Output of a DFT surrogate (not first-principles results)

Formula  Symmetry  Theory  Energy at which direct absorption first reaches 10 per micrometre [eV]
monoclinic Sr3Sm2CrO9  No. 14  ML-r2SCAN shifted to the HSE06 gap  2.2
monoclinic Na2NiRh2Se6  No. 12  ML-r2SCAN shifted to the HSE06 gap  1.3
Ba3Gd2O6  I4/mmm  ML-r2SCAN shifted to the HSE06 gap  5.2
triclinic Sr4Tb2Sb4O15  No. 2  ML-r2SCAN shifted to the HSE06 gap  3.3
triclinic Sr2MgHfO6  No. 2  ML-r2SCAN shifted to the HSE06 gap  5.6
triclinic Tl2MgAsF6  No. 2  ML-r2SCAN+U shifted to the HSE06 gap  3.9
monoclinic La2MgPdO6  No. 14  ML-r2SCAN+U shifted to the HSE06 gap  3.9
monoclinic C9H8Se2O  No. 10  ML-r2SCAN+rVV10 shifted to the HSE06 gap  3.3
orthorhombic Ca2InAlO5  No. 46  ML-r2SCAN shifted to the HSE06 gap  5.6
orthorhombic ZnI2  No. 72  ML-r2SCAN+rVV10 shifted to the HSE06 gap  4.5
cubic K2CaPbF6  No. 225  ML-r2SCAN shifted to the HSE06 gap  6.5
monoclinic SrTi(PO4)2  No. 12  ML-r2SCAN shifted to the HSE06 gap  4.8
C26H38N6S2  P-1  ML-r2SCAN shifted to the HSE06 gap + spin-orbit coupling  4.3
YSi9Ag33Te3S33  Pnnm  ML-r2SCAN shifted to the HSE06 gap  3.1
monoclinic Ge8H4K2O4  No. 14  ML-r2SCAN+rVV10 shifted to the HSE06 gap  2.5
triclinic InSeBr7  No. 1  ML-r2SCAN+U+rVV10 shifted to the HSE06 gap  3.2